Machine-learning estimates for known or invented materials (not first-principles results)

ML-r²SCAN run on K₂Tl₄C₃OF₂ (space group Pmmn, No. 59) finished: v_l = 2.60 km/s
ML-r²SCAN run on Ba₇Rh(AlO₃)₆ (space group R3̄, No. 148) finished: v_l = 5.35 km/s